Estimates for ideal, clean interfaces

Compound	Theory	Remark	Work of separation W_sep [J m⁻²]
rhombohedral Ga2O3(10-11)/wolframite InNbO4(010)	estimated r2SCAN+rVV10	-	1.35
hexagonal MnSb(10-11)/fluorite ThO2(110)	estimated r2SCAN+rVV10	this method failed a lab check: work of separation	1
orthorhombic Mo2C(010)/tetragonal LiOH(001)	estimated r2SCAN+rVV10	this method failed a lab check: work of separation	0.97
Cmcm ZrSi(010) on P4/mmm PdHg(110)	estimated r2SCAN+rVV10	-	2.2
Fm-3m GeTe(111) on Fm-3m Cs2SnCl6(110)	estimated r2SCAN+rVV10	-	0.18
orthorhombic Na2PtO2(010)/rhombohedral AgInO2(01-12)	estimated r2SCAN+rVV10	-	0.99
Fm-3m NbN(100) on Im-3m Cr(100)	estimated r2SCAN+rVV10	-	1.86
orthorhombic CaAg(010)/cubic YZn(110)	estimated r2SCAN+rVV10	-	1.47
F-43m SiGe(110) on Pnnm PtO2(010)	estimated r2SCAN+rVV10	-	3.33
CsCl-type PrHg(110)/cubic Gd2O3(110)	estimated r2SCAN+rVV10	this method failed a lab check: work of separation	1.76
orthorhombic AuSn4(010)/cubic AgBr(100)	estimated r2SCAN+rVV10	this method failed a lab check: work of separation	0.55
cubic HfN(100)/orthorhombic ZnSiN2(100)	estimated r2SCAN+rVV10	this method failed a lab check: work of separation	2.44
cubic ThN(100)/orthorhombic ZrSi(111)	estimated r2SCAN+rVV10	-	1.76
cubic Ca(110)/hexagonal Mg(0001)	estimated r2SCAN+rVV10	-	1.13
rock-salt TbTe(100)/hexagonal BeO(10-10)	estimated r2SCAN+rVV10	this method failed a lab check: work of separation	0.72
Pd(001) on Ca-ended CaZrO3(010) (orthorhombic perovskite structure)	estimated r2SCAN+rVV10	this method failed a lab check: a work of adhesion's change between two substrates	1.34